Estimates, from a fitted model

# ML-estimated Debye temperature [K]; ML-estimated volume per atom [Å³ per atom]; ML-estimated thermal conductivity k [W/(m K)]; ML-estimated enthalpy of formation from the elements [eV/atom]
Cu₃CaS₄O₁₂ 323, 13.4, 1.4, -1.5
Mo4.33Re0.67Si3 479, 14.1, 12, -0.38
SiPt₃C 236, 13.6, 15, -0.23
Fe₂O 356, 11.0, 11, -0.8
LiCuAu₂ 214, 14.5, 100, -0.28
SeSb2 202, 28, 1.2, -0.15
PO₂ (Fm-3m) 345, 13.4, 5.6, -2.1
EuB₂Te₂ 216, 23, 3.6, -0.70
Ga₂Zn₂Ca 316, 19.3, 56, -0.37
Ba7Mn3 119, 44, 0.9, 0.06
CrSb₁.₀₅As₀.₉₅ 327, 19.4, 4.1, -0.14
InScSeSO 251, 19.7, 2.3, -1.9
lutetium bromide (LuBr₃) 136, 33, 1.5, -2.1
Zn₀.₉₄Sn₀.₀₆ 308, 15.7, 58, -0.04
Co₂ZrP₂ 512, 13.0, 21, -0.9
Si₁₆Ta₇Pd 546, 14.4, 20, -0.46
Os₂NaO₆ 352, 12.4, 5.9, -1.2
YP₂ 408, 20, 3.5, -1.2
Nb2ZrMo 280, 18.5, 28, -0.09
Ta4Te16Ir3 167, 26, 3.7, -0.36
As4Pt3P3 394, 17.1, 16, -0.58
Bi₃CuMn 115, 26, 6.9, 0.00
TaLaAsO 280, 18.8, 3.5, -2.1
Sc3Ag 286, 22, 6.3, -0.19
GaK₃P₂ 233, 30, 1.7, -0.57
SnMgCo 333, 17.9, 22, -0.17
Co₂Ga₂Ti 419, 13.5, 24, -0.44
NiP₀.₉Sb₂.₁ 263, 20, 16, -0.21
SrScIn3Ru 237, 23, 9, -0.48
CuBaGe 213, 26, 5.7, -0.45
Ga₄Ir 288, 16.8, 8, -0.36
Cu₂AlEu (Fm-3m) 242, 19.0, 22, -0.29